At the ML-r2SCAN and HSE06 level, CdTeMoO7 [P-1] shows a static k value of 14.8.